ML estimates (not calculations):

[ML-DD-RSH-CAM] ZrPbTe3 in Pnma, zirconium-site niobium (remark: further charges may be stable): (+/0) donor level below the conduction band = 0.6 eV
[ML-DFT (r2SCAN)] Ti2Ni2InSb in R3m: Poisson's ratio ν = 0.27
[ML-DFT (r2SCAN)] B2IrO5 in P-3m1: E(lowest non-FM order) − E(FM) = -2 meV per magnetic atom
[ML-DFT (r2SCAN)] La8ZrFe3Au6 in P2_1/m: interband contribution to ε2 at 2 eV = 18
[ML-DFT (r2SCAN)] MgHf2Mn in P4/mmm: speed of sound (longitudinal) = 4.2 km/s
[ML-r2SCAN+rVV10] NPO4 in Pnma: F_vib including zero-point energy at 298 K = 89 meV atom⁻¹
[ML-DFT (r2SCAN)] LiHgN in F-43m: F_vib including zero-point energy at 1000 K = -327 meV atom⁻¹
[ML-DFT (r2SCAN)] BaZn(SO4)2 in R-3: highest long-wavelength LO phonon frequency ωLO = 1211 1/cm
[ML-r2SCAN+rVV10] AgCdSiSe3 in Cc: Young modulus = 42 GPa
[ML-DFT (r2SCAN)] Na2ThSe3 in Cc: highest electromechanical coupling constant K² (thickness mode) = 0.7 %
[ML-DFT (r2SCAN)] Au3Si2Ge2 in R3: fraction of daylight transmitted by a 10-nm-thick film = 16 %
[ML-r2SCAN+U] NiMnF4 in P2_1/c: ∂Eg/∂p = -17 meV/GPa